A fitted model's guesses.

Compound	Theory	Remark	Interfacial cleavage energy [J/m²]
AgMg(110)–TiN(001) interface	ML-r2SCAN+rVV10	this method failed a lab check	1.31
Ag(001)–CuAlO2(01−12) interface	ML-r2SCAN+rVV10	this method failed a lab check	0.91